## CoNi9Pt2 in P4/mmm, paired Pt-on-Co and Co-on-Pt antisites, charge: 0
ML-r2SCAN results
energy to exchange two nearby atoms: -0.04 eV

## melt-quenched amorphous SnO2–SiO2–In2O3 (80.6 mol% SnO2, 14.7 mol% SiO2, 4.7 mol% In2O3)
ML-r2SCAN+rVV10 results
remark: a learned potential made the glass
formation energy: -1.89 eV/atom